Compound	Space group	Case	Theory	Surface formation energy [J/m²]
rhombohedral RaB2O4 (01-15)	R-3	-	ML-r²SCAN+rVV10	0.6
MgSc2SnN4	I-42m	(110) surface	ML-r²SCAN+rVV10	1.9
orthorhombic BaSbAsO6 (110)	Pmc21	-	ML-r²SCAN+rVV10	1.0
tetragonal TlPrTe (100)	P4/nmm	-	ML-r²SCAN+rVV10	0.7
rhombohedral SrP2Ru4S (10-14)	R-3m	-	ML-DFT-r2SCAN	1.2
hexagonal PtTa6Si (0001)	P-6m2	-	ML-DFT-r2SCAN	2.6
rhombohedral Li7NaO4 (10-14)	R-3m	-	ML-r²SCAN+rVV10	0.8
tetragonal ZnMg (130)	I41/a	-	ML-DFT-r2SCAN	0.8
AcRhTeO6	P312	(2-1-12) surface	ML-DFT-r2SCAN	1.3
orthorhombic Nb4RuBa3LiO15 (010)	Pmc21	-	ML-DFT-r2SCAN	1.0
orthorhombic TaAl2B5 (130)	Cmcm	-	ML-DFT-r2SCAN	1.9
tetragonal AlCu2BiSe4 (102)	I-42m	-	ML-r²SCAN+rVV10	0.4
rhombohedral Cs6SBr4 (12-32)	R-3c	-	ML-r²SCAN+rVV10	0.2
CdSiAs2	I-42d	(001) surface	ML-DFT-r2SCAN	0.8
rhombohedral FeMn3BaF11 (3-1-21)	R3	-	ML-DFT-r2SCAN	0.5
orthorhombic PtBa3Se2 (011)	Immm	-	ML-r²SCAN+rVV10	0.6
rhombohedral AlTiO3 (0001)	R-3	-	ML-r²SCAN+rVV10	1.7
orthorhombic TlHg2Br (001)	Cmcm	-	ML-r²SCAN+rVV10	0.3
hexagonal Ni8Nb12Ge5B10As5 (10-10)	P-6m2	-	ML-DFT-r2SCAN	2.1
hexagonal InZr3Sc3 (11-20)	P63/m	-	ML-DFT-r2SCAN	1.4
ScCoGa	Pnma	(100) surface	ML-DFT-r2SCAN	1.7
hexagonal AlSc3B5 (10-10)	P-62m	-	ML-r²SCAN+rVV10	2.6
rhombohedral Y3P (0001)	R-3m	-	ML-r²SCAN+D4	1.0
ThFe2B2	Cmmm	(010) surface	ML-DFT-r2SCAN	1.9